To the reader: each result here is what a machine-learned model estimates the named functional would give, not a calculation or measurement. Some random noise has been added.

The surrogate r2SCAN result for the interface segregation energy (referenced to the dopant inside the semiconductor, negative if the best interface site attracts it) of the amorphous Hf0.9Si0.1O1.45N0.36/SiGe(001) heterointerface hosting a single W interstitial (remark: an idealized interface; a learned potential made the glass) is -3.17 eV.
Entry for the Os(0001)-on-fluorite-type CaF2(111) interface carrying 7.9e14 atoms/cm² of Cl (remark: this method failed a lab check: a work of adhesion's change between two substrates): surrogate r2SCAN+rVV10 work of adhesion (energy per area to part the interface into relaxed surfaces, leaving the impurity where the energy is lower) = 0.4 J/m2.
Question: For the In-on-Si substitution placed at the amorphous Si0.6Ca0.4O1.16N0.29-on-SiGe(001) interface (remark: an idealized interface; a learned potential made the glass), what is the interface segregation energy (referenced to the dopant inside the semiconductor, negative if the best interface site attracts it) in surrogate r2SCAN? Answer: -0.3 eV.
Property: work of adhesion (energy per area to part the interface into relaxed surfaces, leaving the impurity where the energy is lower); system: the NiAl(110)-on-MnP-type NiSi(111) interface carrying a sheet density of 1.8e14 F atoms per cm² (remark: this method has passed no lab check, and failed one on pairs that react); surrogate r2SCAN+rVV10 value: about 2.56 J/m2.
When one C atom in place of a host Si atom placed at the Er-on-Si(111) interface (remark: an idealized interface) is treated with surrogate r2SCAN, the bulk-to-interface transfer energy (dopant energy at the best interface site minus that in the semiconductor) is about -0.6 eV.
The surrogate HSE06 pair binding energy for the As_Ge substitutional defect immediately neighbouring Ag substituting for Si in SiGe, ordered as zinc blende (the real alloy is random) (remark: all defects neutral) is 1.69 eV.
Estimated pair binding energy (neutral charge states, negative if unbound) for the H_i defect directly beside interstitial Li in SiGe, ordered as zinc blende (the real alloy is random) (surrogate HSE06): 0.68 eV.
Applied to the defect in Si (Fd-3m) made by adding an extra Al atom between lattice sites to a vacant site bordered by two Bi in substitutional positions (remark: all defects neutral), surrogate HSE06 gives the interstitial trapping energy as 4.1 eV.
Applied to the Pt_i defect and an interstitial Cu atom side by side in Ge (remark: all defects neutral), surrogate HSE06 gives the binding energy as 0.70 eV.
System: CuAu(101) deposited over F impurities at 4.9e14 cm⁻² on rock salt-type TaN(110) (remark: this method has passed no lab check, and failed one on pairs that react); functional: surrogate r2SCAN+rVV10; relaxed work of separation (cost per unit area of detaching the film, with the impurity on the more favourable face): about 0.3 J/m².
With exchange and correlation described by surrogate HSE06, the binding energy (drop in energy from two distant neutral defects to one neutral pair) for Re at a site normally held by Ge and interstitial Zr in adjacent positions in the SiGe, ordered as zinc blende (the real alloy is random) lattice is 2.3 eV.
